Estimates for ideal, clean interfaces

1. TiSi2(021) [Cmcm]/cubic Co2MnSi(111): ML-predicted r²SCAN+rVV10 work of separation 4.45 J/m²
2. fcc Cu(100)/monoclinic Ti8Se3(20-1): ML-predicted r²SCAN+rVV10 work of separation 3.51 J/m²
3. Pm-3m BaNbO3(100) on I41/amd YSi2(001): ML-predicted r²SCAN+rVV10 work of separation 2.04 J/m²
4. trigonal Se(10-10)/rhombohedral RbHoSe2(10-11): ML-predicted r²SCAN+rVV10 work of separation 0.36 J/m²
5. Pm-3m ThRh3(100) on P-4m2 Ga2AsP(001) [zincblende (100)]: ML-predicted r²SCAN+rVV10 (remark: this method failed a lab check: work of separation) work of separation 3.89 J/m²
6. monoclinic LaTaO4(100)/stannite Ag2ZnSnS4(001): ML-predicted r²SCAN+rVV10 work of separation 0.74 J/m²
7. fcc Th(111)/bcc V(110): ML-predicted r²SCAN+rVV10 work of separation 3.26 J/m²
8. tetragonal AgLaOS(001)/hexagonal BN(0001): ML-predicted r²SCAN+rVV10 work of separation 0.43 J/m²